ML estimates (not first-principles results).

ML-r2SCAN+rVV10 predicts that amorphous Hf91W7Si2 oxide (remark: a learned potential made the glass) has an elastic modulus (E) of 133 GPa. ML-r2SCAN+rVV10 predicts that non-crystalline zirconium tin niobium oxide (Zr0.74Sn0.17Nb0.09O2.045) (remark: a learned potential made the glass) has an elastic modulus (E) of 132 GPa.